Approximate values: calculated results with some random noise added.

Within the approximate r2SCAN approximation, the Em in the (0 0 1) plane for sodium diffusing interstitially in rhombohedral YOF (R-3m, No. 166, charge state +1) takes the value 3.18 eV.
[approximate r2SCAN+rVV10] The separation work for Sr(0001)/Si(111) (remark: this method failed a lab check: work of separation) is about 2.48 J/m^2.
[approximate r2SCAN] The migration barrier in all three dimensions for fluorine diffusing interstitially in anatase TiO2 (I4_1/amd, No. 141, charge state -1) is 0.38 eV.
The short answer is that the approximate HSE06 metastable (+/0) donor level below the conduction band for the C(O)–Be(Ga) complex in β-Ga2O3 (C2/m, No. 12) is 0.86 eV.
Our approximate HSE06 estimate of the migration barrier in all three dimensions for phosphorus diffusing interstitially in bixbyite Sc2O3 (Ia-3, No. 206, charge state -1) is about 0.8 eV.
We consider Cu_i at the Al0.25Ga0.75As/GaAs(001) heterointerface (1.56×10¹⁴ atoms/cm²), for which the approximate r2SCAN site-energy difference ΔE (Al0.25Ga0.75As interior − GaAs interior) is about 0.00 eV.
